ML estimates for materials that may not exist (not simulated directly).

ML-HSE06+SOC gives the junction between SiGe (Ge content 81.25%) and SiGe (Ge content 25%), strained to Si0.25Ge0.75 (001) (remark: this method failed a lab check) a valence band discontinuity ΔE_v (positive if higher in Si0.1875Ge0.8125) of 0.34 eV. ML-r²SCAN gives a neutral O vacancy in YCuOTe (P4/nmm) (O-rich) a formation energy E_f of 6.44 eV. ML-r²SCAN gives Ga2InS2Se4Y (R3) an estimated energy gap of 1.95 eV. ML-r2SCAN+rVV10 predicts that the (010) face of F6HgK2Mg (P21/c) has an IP of 7.41 eV. ML-r2SCAN+rVV10 with HSE06 band edges predicts that Fm-3m CsF(100) on I-42d AgInSe2(101) has a valence band discontinuity ΔE_v (positive if higher in CsF) of -2.32 eV. ML-r²SCAN predicts that an isolated Mn solute atom in magnesium (I4/mmm) has a heat of solution ΔH_sol from the pure element of 0.38 eV. ML-r²SCAN gives Ta18Ti3GaRu15Rh (P4mm) an estimated energy gap of 0.00 eV. ML-r²SCAN predicts that the (111) face of HfN3Ti2 (Cmmm) has an electron work function of 2.70 eV. ML-r²SCAN predicts that Pt3Ru on amorphous ZrO2 with 7 O/nm² between them (remark: a learned potential made the glass) has a work per unit area to separate the interface without relaxation of 2.13 J m⁻². ML-r2SCAN+rVV10 with HSE06 band edges predicts that Ni(001) on SiC(10−10) (4H structure) has a Schottky barrier Φ_n of 1.78 eV. ML-r²SCAN gives AlAs(110) covered by W an interfacial energy γ of 2.07 J m⁻². ML-r2SCAN+rVV10 gives As4Ni3Ti2 (P63mc) an estimated energy gap of 0.00 eV. ML-HSE predicts that interstitial H in Sr2Sn (Pnma) (remark: further charges may be stable) has an E(1+/0) - E_VBM of 0.24 eV. ML-r2SCAN+U gives TiNi2O6 (C2/m) (remark: without LO-TO splitting) a top zone-centre optical mode of 759 1/cm. ML-HSE06+SOC gives In0.75Ga0.25As/Hg0.375Zn0.0625Mg0.5625Se on Cd0.375Mg0.625Se(001) (remark: this method failed a lab check) a valence band discontinuity ΔE_v (positive if higher in In0.75Ga0.25As) of 0.92 eV. ML-r²SCAN gives Sm2O2(O2) (C2/m) (remark: without LO-TO splitting) a top zone-centre optical mode of 894 1/cm. ML-r²SCAN predicts that CeHf7O16 (P1) has an E_f of -3.78 eV per atom. ML-HSE06+SOC gives the junction between MgSe and Al0.5Ga0.5As0.625Sb0.375, strained to In0.375Al0.625As (001) (remark: this method failed a lab check) a valence band discontinuity ΔE_v (positive if higher in MgSe) of -2.09 eV. ML-r²SCAN predicts that Al2FeLa5 (Pbam) has an estimated energy gap of 0.00 eV. ML-r2SCAN+rVV10, quasi-harmonic to first order predicts that gallium(III) sulfide (P63cm) has a mean linear thermal expansion coefficient at 300 K from r2SCAN of 8.8 ppm/K. ML-r2SCAN, quasi-harmonic to first order gives Pt2Te3 (Cc) a mean linear thermal expansion coefficient at 300 K from r2SCAN of 11.1 ppm/K. ML-r²SCAN gives B7Mn11Ti14Zr (P63/mmc) a bulk modulus K of 128 GPa. ML-r²SCAN predicts that a neutral C vacancy in Hf5Nb3Mo4C12 (C2/m) (C-rich) has a formation energy E_f of 0.07 eV. ML-r2SCAN+rVV10 predicts that Fm-3m Al(111) on Pnma Sb2S3(100) (remark: this method failed a lab check) has an ideal work of separation (W_sep) of 0.60 J m⁻².